Neural-network predictions for real and hypothetical materials

| Crystal | Functional | Remark | Electron barrier from the first layer into the second [eV] |
|---|---|---|---|
| β-AlGaO3/β-Ga2O3 on β-Al0.75Ga1.25O3(001) | an ML model of a dielectric-dependent hybrid + spin-orbit coupling | this method failed a lab check | -1.0 |